Output of a DFT surrogate.

ML-r2SCAN+rVV10 gives triclinic Ba4Mg2Ag6SnAu (space group P1) an interband imaginary permittivity ε″ at 0.5 eV of 62.